Predictions of a model fitted to DFT for known or invented materials (not first-principles results).

1. Hg₃Sc₂Mg₂Se₈ in #38: ML-DFT-r2SCAN elastic shear modulus 17.5 GPa
2. amorphous SiO₂/HfO₂ with a mixed-oxide dipole layer (75% Sm, 25% Nb): ML-DFT-r2SCAN (remark: a learned potential made the glass; this method failed a lab check; the HfO2 is largely crystalline) Vt shift -0.357 V
3. 81.7Al₂O₃·16.5ZrO₂·1.8Ta₂O₅ glass: ML-r²SCAN+rVV10 (remark: a learned potential made the glass) density ρ 3.60 g/cm³
4. Ti₃O₈Se in #1: ML-r²SCAN+U CBM effective mass 3.7 m_0
5. GeSe in #62: ML-r²SCAN+D3 formation energy from the elements -0.23 eV/atom
6. 93.3SiO₂·3.6La₂O₃·3.1BaO glass: ML-DFT-r2SCAN (remark: a learned potential made the glass) dielectric constant κ (static) 5.15
7. CdSiAs₂ in #122, O substitutional on Si (O(Si)): an ML model of the study of a defect (r²SCAN, against HSE06's band edges, with one trapped carrier's self-interaction removed) (remark: further charges may be stable) defect formation enthalpy at mid-gap EF under the growth conditions most favourable to the defect 2.74 eV
8. Ag(111) on Zr-ended CaZrO3(010) (orthorhombic perovskite structure): ML-r²SCAN+rVV10 with HSE06 band edges n-type SBH 2.34 eV